Estimated by a model fitted to DFT

With ML-HSE06, we obtain for Mg on Al's site next to Se on O's site in alpha-Al2O3 (R-3c) (remark: shallow levels aren't counted) a transition level below conduction band (0/-1) of 5.45 eV. With ML-estimated HSE06, we obtain for the lithium-nitrogen pair (Li_i–N_i) in monoclinic hafnium(IV) oxide (P2_1/c) (remark: shallow levels aren't counted) a transition level below conduction band (+3/+2) of 3.9 eV.